Machine-learning estimates, not calculations

compound  symmetry  case  theory  remark  result
4H-SiC  -  O_C-S_Si pair  ML-HSE06  shallow levels aren't counted  (+1/0) level measured from the valence band maximum 2.38 eV
beta-Ga2O3  C2/m  interstitial Ga next to interstitial Na  surrogate HSE06  shallow levels aren't counted  (+4/+2) level measured from the valence band maximum 3.22 eV
h-BN  -  1NN complex of F substituting for N with B substituting for N  ML-predicted HSE06  shallow levels aren't counted  0/-1 charge-state transition energy above the VBM 4.38 eV
bixbyite In2O3  -  first-neighbour pair formed by one Sn atom in place of a host In atom and the S_O substitutional defect  estimated HSE06  shallow levels aren't counted  +3/+1 ionization level above the VBM 1.12 eV
monoclinic HfO2  P21/c  interstitial K and interstitial Li on neighbouring sites  ML-estimated HSE06  shallow levels aren't counted  thermodynamic +2/0 level above the valence band 5.07 eV
C  Fd-3m  Mo on C's site next to O on C's site  ML-predicted HSE06  shallow levels aren't counted  0/-1 ionization level above the VBM 3.74 eV
2H-WSe2  -  Mg on W's site next to Re on W's site  ML-predicted HSE06  shallow levels aren't counted  (-1/-2) level measured from the valence band maximum 0.72 eV
monoclinic ZrO2  P21/c  substitutional barium on the zirconium sublattice next to a W_Zr substitution  ML-predicted HSE06  shallow levels aren't counted  -1/-2 charge-state transition energy above the VBM 3.99 eV
silicon  -  interstitial Cl next to interstitial Ni  ML-estimated HSE06  shallow levels aren't counted  +1/0 level relative to the VBM 1.02 eV
α-Al2O3  -  S at an O site beside N in place of one O atom  ML-HSE06  shallow levels aren't counted  transition level above valence band (+3/+2) 1.25 eV
β-Si3N4  -  nearest-neighbor pair of a N atom at an interstitial site and Sn substituting for Si  ML-estimated HSE06  shallow levels aren't counted  ε(-1/-3) − E_V 3.93 eV
wurtzite GaN  -  vacancy of Ga next to a vacancy of Ga  ML-HSE06  shallow levels aren't counted  position of the 0/-1 level above the VBM 1.6 eV
wurtzite AlN  -  As in place of one N atom next to Si replacing an Al atom  ML-predicted HSE06  shallow levels aren't counted  +1/-1 charge-state transition energy above the VBM 5.07 eV
α-quartz SiO2  P3221  Li-on-Si substitution adjacent to the O monovacancy  estimated HSE06  shallow levels aren't counted  +2/+1 level, VBM-referenced 0.13 eV
rutile GeO2  -  C-on-O substitution with a single Ta atom replacing Ge as its nearest neighbour  surrogate HSE06  shallow levels aren't counted  0/-1 level, VBM-referenced 2.5 eV
zincite (ZnO)  -  Ga on Zn's site next to Sn on Zn's site  surrogate HSE06  shallow levels aren't counted  thermodynamic +2/+1 level above the valence band 2.09 eV
cubic Sc2O3  -  Ba_Sc-C_i pair  ML-predicted HSE06  shallow levels aren't counted  (-1/-2) level measured from the valence band maximum 4.35 eV
zinc-blende InP  -  As on In's site next to Hf on In's site  ML-estimated HSE06  shallow levels aren't counted  ε(+2/+1) above the valence band maximum 0.49 eV
InGaZnO4  P2/m  lutetium substituting for zinc beside substitutional lithium on the zinc sublattice, an ordered alloy  ML-estimated HSE06  shallow levels aren't counted  (+1/0) level measured from the valence band maximum 0.26 eV
rutile SnO2  -  substitutional Ge on the Sn site immediately neighbouring Na at an interstitial site  estimated HSE06  shallow levels aren't counted  E(+2/+1) − E_VBM 0 eV